Estimated by a model fitted to DFT

estimated HSE06 gives interstitial Li next to interstitial O in monoclinic HfO2 (remark: shallow levels aren't counted) a +1/-1 charge-state transition energy above the VBM of 2.12 eV.
ML-HSE06 predicts that Mg on Al's site next to interstitial Ni in 2H-AlN (remark: shallow levels aren't counted) has a +1/0 charge-state transition energy above the VBM of 1.82 eV.
ML-HSE06 predicts that interstitial Co next to interstitial Mn in anatase TiO2 (I41/amd) (remark: shallow levels aren't counted) has a +5/+4 thermodynamic level (from VBM) of 1.66 eV.
surrogate HSE06 predicts that substitutional N on the C site and an extra Be atom between lattice sites side by side in zinc-blende SiC (remark: shallow levels aren't counted) has a transition level for +3/+1 relative to the VBM of 1.34 eV.